Surrogate-model predictions

bcc Nb, interstitial N
functional: surrogate r2SCAN
migration barrier: 1.41 eV

hafnon, HfSiO4, first-neighbour pair formed by a single In atom replacing Si and the Ti_Hf substitutional defect
functional: ML-predicted HSE06
binding energy (positive if they attract) (Fermi level at the valence band's top): 0.47 eV